Approximate values from a learned model for possibly hypothetical materials

ML-r2SCAN run on interface between VIr₃ and InAlAs₂(110) finished: interface energy = 1.1 J/m²
ML-r2SCAN run on interface between CaMg₂ and InAs(110) finished: interface energy = -1.3 J/m²
ML-r2SCAN run on interface between VNi₃ and Si(111), with interfacial Mg finished: interface energy = -0.1 J/m²
ML-r2SCAN run on interface between Cr₃Si and GaN(0001) finished: interface energy = 2.4 J/m²
ML-r2SCAN run on interface between Co and InP(001) finished: interface energy = 1.1 J/m²
ML-r2SCAN run on interface between RuO₂ and BP(110) finished: interface energy = -2.5 J/m²
ML-r2SCAN run on interface between Ru₂B₃ and O-terminated diamond(111) finished: interface energy = -4.2 J/m²
ML-r2SCAN run on HfH2 on Si(110), with segregated Hf finished: interface energy = 0.6 J/m²